Surrogate-model predictions

With ML-predicted DFT-HSE06, we obtain for a complex of a Fe interstitial and a Cu interstitial in m-HfO2 a binding energy of the complex (Cu_{i}⁺² + Fe_{i}⁺¹ -> (Cu_{i}-Fe_{i})⁺³, energy released on pairing) of -0.07 eV.